Surrogate-model predictions

diamond cubic Si (Fd-3m), C_Si substitutional defect and interstitial K on neighbouring sites | surrogate HSE06 | binding energy evaluated at the valence band's top -0.21 eV
bulk hexagonal BN, nearest-neighbor pair of a Ni atom at an interstitial site and Zn at a B site | ML-predicted HSE06 | energy lowering upon pairing, Zn_B(0) + Ni_i(+1) → Zn_B–Ni_i(+1) 2.26 eV
CuAu-I ordered InGaAs2 (P-4m2), single Se atom replacing As next to one Si atom in place of a host In atom, an ordered alloy | surrogate HSE06 (remark: shallow levels aren't counted) | +2/0 charge-state transition energy above the VBM 0.62 eV
α-quartz SiO2, complex of rhenium substituting for silicon and rhenium replacing a silicon atom | estimated HSE06 | E_B (neutral) 1.22 eV
beta-Si3N4, nearest-neighbor pair of a Be_i interstitial and Ta on the Si site | ML-predicted HSE06 (remark: shallow levels aren't counted) | ε(-1/-2) − E_V 5.44 eV
rhombohedral perovskite LaAlO3, Ga on O's site next to Mn on La's site | ML-estimated HSE06 | binding energy associated with Ga_O(+5) + Mn_La(0) → Ga_O–Mn_La(+5) 1.59 eV
ZrO2 (P42/nmc), Ga(i)^+3, tetragonal | ML-estimated r2SCAN | migration barrier 1.98 eV
germanium, one Pt atom in place of a host Ge atom with one Pt atom in place of a host Ge atom as its nearest neighbour | estimated HSE06 | binding energy (positive if they attract) (between neutral defects) 0.9 eV